Neural-network predictions for possibly hypothetical materials (not calculations):

ML-r²SCAN+rVV10 with HSE06 band edges run on PtIn₂(111) (Fm3̄m) on top of ZnS(111)B (F4̄3m), coincidence cell 3 (remark: this method failed a lab check) finished: electron injection barrier = 1.74 eV
ML-DFT (r2SCAN) run on sodium niobium oxide (NaNbO₂) [R3m, #160], (202̄5)-oriented surface finished: valence band maximum below the vacuum level = 2.59 eV
ML-r²SCAN+rVV10 run on amorphous Sn64In15Si12Zn9 oxide (remark: a learned potential made the glass) finished: Young's modulus E = 114 GPa
ML-DFT (r2SCAN) run on lanthanum rhodium carbide (La₃RhC) [Pm3̄m, #221], (110)-oriented surface finished: work function φ = 2.31 eV
ML-r²SCAN with HSE06 band edges run on ordered AlAs₀.₅P₀.₅ [R3m, #160], As self-interstitial, in the growth that favours it most (remark: further charges may be stable) finished: formation energy with the Fermi level at midgap = 3.73 eV
ML-DFT (r2SCAN) run on scandium iridium oxide (Sc₂IrO₆) [P4₂/mnm, #136], (001)-oriented surface, from the bulk band edges finished: valence band maximum below the vacuum level = 4.36 eV
ML-DFT (r2SCAN) run on La₉ScMg₂ intermetallic [P4/mmm, #123] finished: ω_p = 2.65 eV
ML-r²SCAN+rVV10 run on non-crystalline As₀.₆₂Te₀.₃₈ (remark: a learned potential made the glass) finished: mass density (ρ) = 5.23 g/cc
ML-DFT (r2SCAN) run on Rb₄Hf₃U₄Ag₆Te₃O₃₂ [P2₁/c, #14] finished: ion-clamped dielectric constant (r²SCAN) = 4.36
ML-r²SCAN+rVV10 run on amorphous Ta68In17Y15 oxide (remark: a learned potential made the glass) finished: mass density (ρ) = 7.40 g/cc
ML-DFT (r2SCAN) run on ScHfCoIr intermetallic [F4̄3m, #216] finished: estimated band gap = 0.00 eV
ML-r²SCAN+rVV10 run on Co₂Si(101) (Pnma) grown on Sm₂O₂Te(101) (I4/mmm) (remark: this method failed a lab check) finished: ideal work of separation (W_sep) = 1.46 J/m^2
ML-DFT (r2SCAN) run on Ta2ZrZn3 [P4/mmm] finished: heat of formation = -0.14 eV atom⁻¹
ML-HSE06 + spin-orbit coupling run on GaAs0.4375P0.5625/Si0.03125Ge0.96875 on AlAs(001) (remark: this method failed a lab check) finished: electron barrier from GaAs₀.₄₃₇₅P₀.₅₆₂₅ into Si₀.₀₃₁₂₅Ge₀.₉₆₈₇₅ = -0.23 eV
ML-r²SCAN+rVV10 run on Ta(110)/BaF₂(111) interface (remark: this method failed a lab check) finished: separation work = 0.71 J/m^2
ML-r²SCAN+rVV10 with HSE06 band edges run on AgScP₂Se₆ [P3̄1c, #163], Cl replacing Se (remark: further charges may be stable) finished: acceptor ionization energy (0/−1) = 0.96 eV
ML-DFT (r2SCAN) run on In₂AsP(001) covered by TiSi finished: interfacial energy σ = 0.60 J/m^2
ML-r²SCAN+rVV10 run on Pm-3m Sr3BiN(110) on Fm-3m BaTe(100) (remark: this method failed a lab check) finished: ideal work of separation (W_sep) = 0.46 J/m^2
ML-r²SCAN+rVV10 run on Au(001) on ZrSi2(111) (C49 structure) (remark: this method failed a lab check) finished: separation work = 2.45 J/m^2
ML-HSE06 + spin-orbit coupling run on Al₀.₇₅Ga₀.₂₅As/AlAs₀.₄₃₇₅Sb₀.₅₆₂₅ heterojunction, pseudomorphic on AlAs₀.₂₅P₀.₇₅(110) (remark: this method failed a lab check) finished: electron barrier from Al₀.₇₅Ga₀.₂₅As into AlAs₀.₄₃₇₅Sb₀.₅₆₂₅ = -0.35 eV
ML-DFT (r2SCAN) run on MgCu5 [P6/mmm] finished: heat of formation = -0.02 eV atom⁻¹
ML-r²SCAN+rVV10 with HSE06 band edges run on TiN(001)/LaAlO₃(101̄4) interface finished: electron injection barrier = 0.77 eV
ML-DFT (r2SCAN) run on magnesium scandium oxide (MgSc₂O₄) [Fd3̄m, #227], (100)-oriented surface, from the bulk band edges finished: valence band maximum below the vacuum level = 6.17 eV
ML-r²SCAN+rVV10 run on ordered CdTe₀.₈Se₀.₂ [Imm2, #44] finished: G = 13.7 GPa